Machine-learning estimates, not calculations

Within ML-HSE06, a defect pair of vanadium at an interstitial site and antisite Hf on the O sublattice in monoclinic hafnium dioxide is found to have a pairing energy for Hf_O⁴⁺ + vanadium_i²⁺ -> (Hf_O–vanadium_i)⁶⁺ (energy cost of separating the pair) of -0.86 eV. Within estimated HSE06, the 1NN complex of the V_N defect with Be at an interstitial site in wurtzite GaN [P63mc] is found to have a complex binding energy for total charge +3 of -0.49 eV.